At the ML-r2SCAN level, Ca3Au2Ni3 in Cmcm shows a reflectance (450 nm) of 51.8 %.
At the ML-r2SCAN level, orthorhombic OMg5Ni2 in Immm shows a reflectance (450 nm) of 57.8 %.
At the ML-r2SCAN level, orthorhombic Eu4Al in Pnnm shows a reflectance (450 nm) of 47.7 %.
According to ML-r2SCAN, Ti4V2Mo in R-3m has a reflectance (450 nm) of 51.2 %.
At the ML-r2SCAN level, orthorhombic Ge2Ag5Al5 in Pmmm shows a reflectance (450 nm) of 69.8 %.
At the ML-r2SCAN level, orthorhombic In2Cu3Pt3 in Pmmm shows a reflectance (450 nm) of 52.8 %.
At the ML-r2SCAN level, tetragonal Pd4MnSi5 in P4/mmm shows a reflectance (450 nm) of 48.8 %.
At the ML-r2SCAN level, rhombohedral Ta5Ge3 in R-3 shows a reflectance (450 nm) of 48.9 %.